Estimated by a model fitted to DFT

compound & functional & remark & interfacial work of separation [J/m2] \\
\hline
tetragonal WSi2(101)/trigonal Ta2C(01-11) junction & ML-predicted r2SCAN+rVV10 & - & 3.67 \\
cubic Mo3Ga(110)/face-centered cubic Al(111) junction & ML-predicted r2SCAN+rVV10 & - & 4.53 \\
cubic Laves phase LuIr2(110)/orthorhombic Sr2SnS4(010) junction & ML-predicted r2SCAN+rVV10 & this method failed a lab check: work of separation & 1.64 \\
α-V3S(110)/monoclinic Ti8Se3(20-1) junction & ML-predicted r2SCAN+rVV10 & - & 3.8 \\
I4/mcm Ta2Ni(110) on P-3m1 BaMg2Bi2(0001) & ML-predicted r2SCAN+rVV10 & this method failed a lab check: work of separation & 2.74 \\
tetragonal MgF2(110)/monoclinic YNbO4(22-1) junction & ML-predicted r2SCAN+rVV10 & - & 0.89 \\
rutile-type TiO2(101) with a Cu3Au(111) overlayer & ML-predicted r2SCAN+rVV10 & this method failed a lab check: a work of adhesion's change between two substrates & 1.18 \\
hexagonal LaCu2(10-10)/rhombohedral Sb(0001) junction & ML-predicted r2SCAN+rVV10 & - & 1.66 \\